Machine-learning estimates (not first-principles results).

| Formula | Space group | Method | Result |
|---|---|---|---|
| Cs2Co2MoF7 | P21/c | ML-r2SCAN+U and HSE06 | high-frequency dielectric constant 2.51 |
| Ca2TiGeO6 | #14 | ML-HSE06 | high-frequency dielectric constant 4.35 |
| Cu3Al2Sn3O12 | #230 | ML-r2SCAN | electronic dielectric permittivity εel (r2SCAN meta-GGA) 4.50 |
| K7ScTl15GeAs7Cl48 | R-3 | ML-HSE06 | high-frequency dielectric constant 3.73 |